Estimates from a network trained on simulations for known or invented materials (not simulated directly).

## a-Ta<sub>0.64</sub>Sc<sub>0.26</sub>La<sub>0.1</sub>O<sub>x</sub>
ML-r²SCAN+rVV10 results
remark: a learned potential made the glass
Young's modulus: 101 GPa

## amorphous W<sub>0.68</sub>Al<sub>0.32</sub> alloy
ML-DFT (r2SCAN) results
remark: a learned potential made the glass; the modulus is about 15% above a fully relaxed glass's
Young's modulus: 205 GPa

## a-Bi<sub>0.38</sub>Sn<sub>0.37</sub>In<sub>0.25</sub>O<sub>x</sub>
ML-r²SCAN+rVV10 results
remark: a learned potential made the glass
Young's modulus: 80 GPa

## a-Y<sub>0.48</sub>Zr<sub>0.31</sub>Hf<sub>0.21</sub>O<sub>x</sub>
ML-r²SCAN+rVV10 results
remark: a learned potential made the glass
Young's modulus: 129 GPa

## amorphous Mo<sub>0.77</sub>Si<sub>0.23</sub> alloy
ML-DFT (r2SCAN) results
remark: a learned potential made the glass; the modulus is about 15% above a fully relaxed glass's
Young's modulus: 199 GPa

## amorphous La56Cu44 oxide
ML-r²SCAN+rVV10 results
remark: a learned potential made the glass
Young's modulus: 76 GPa

## amorphous Co<sub>0.45</sub>B<sub>0.32</sub>Zr<sub>0.17</sub>Sc<sub>0.06</sub> alloy
ML-DFT (r2SCAN) results
remark: a learned potential made the glass; the modulus is about 15% above a fully relaxed glass's
Young's modulus: 172 GPa

## a-Si<sub>0.75</sub>Al<sub>0.16</sub>Na<sub>0.09</sub>O<sub>x</sub>
ML-r²SCAN+rVV10 results
remark: a learned potential made the glass
Young's modulus: 67 GPa

## amorphous P59Sn31Mg10 oxide
ML-r²SCAN+rVV10 results
remark: a learned potential made the glass
Young's modulus: 67 GPa

## amorphous Sn69Si24Zn7 oxide
ML-r²SCAN+rVV10 results
remark: a learned potential made the glass
Young's modulus: 103 GPa

## a-Mg<sub>0.41</sub>Zn<sub>0.39</sub>Ge<sub>0.15</sub>Si<sub>0.05</sub>O<sub>x</sub>
ML-r²SCAN+rVV10 results
remark: a learned potential made the glass
Young's modulus: 101 GPa

## a-Se<sub>0.34</sub>Si<sub>0.27</sub>S<sub>0.26</sub>Ge<sub>0.13</sub>
ML-r²SCAN+rVV10 results
remark: a learned potential made the glass
Young's modulus: 17.6 GPa

## a-Sb<sub>0.39</sub>Te<sub>0.32</sub>Se<sub>0.16</sub>Ge<sub>0.13</sub>
ML-r²SCAN+rVV10 results
remark: a learned potential made the glass
Young's modulus: 23.5 GPa

## a-Nb<sub>0.36</sub>Ta<sub>0.35</sub>Hf<sub>0.16</sub>Zn<sub>0.13</sub>O<sub>x</sub>
ML-r²SCAN+rVV10 results
remark: a learned potential made the glass
Young's modulus: 88 GPa

## amorphous Hf82Cu15Al3 oxynitride with 33% N
ML-r²SCAN+rVV10 results
remark: a learned potential made the glass
Young's modulus: 153 GPa

## amorphous Si43Hf29Al28 oxide
ML-r²SCAN+rVV10 results
remark: a learned potential made the glass
Young's modulus: 98 GPa

## a-Se<sub>0.68</sub>Ge<sub>0.24</sub>Sb<sub>0.08</sub>
ML-r²SCAN+rVV10 results
remark: a learned potential made the glass
Young's modulus: 15.0 GPa

## amorphous Ti57Hf27Al16 oxide
ML-r²SCAN+rVV10 results
remark: a learned potential made the glass
Young's modulus: 136 GPa

## amorphous Si51Al34P15 oxide
ML-r²SCAN+rVV10 results
remark: a learned potential made the glass
Young's modulus: 73 GPa

## amorphous Bi4Se66Te30
ML-r²SCAN+rVV10 results
remark: a learned potential made the glass
Young's modulus: 15.4 GPa

## a-Se<sub>0.61</sub>Sb<sub>0.24</sub>Ge<sub>0.15</sub>
ML-r²SCAN+rVV10 results
remark: a learned potential made the glass
Young's modulus: 17.6 GPa

## amorphous hafnium barium oxynitride (Hf<sub>0.88</sub>Ba<sub>0.12</sub>O<sub>0.77</sub>N<sub>0.74</sub>)
ML-r²SCAN+rVV10 results
remark: a learned potential made the glass
Young's modulus: 134 GPa

## amorphous La37Ge10Te53
ML-r²SCAN+rVV10 results
remark: a learned potential made the glass
Young's modulus: 37.5 GPa

## a-Si<sub>0.41</sub>Zn<sub>0.32</sub>Ge<sub>0.24</sub>In<sub>0.03</sub>O<sub>x</sub>
ML-r²SCAN+rVV10 results
remark: a learned potential made the glass
Young's modulus: 66 GPa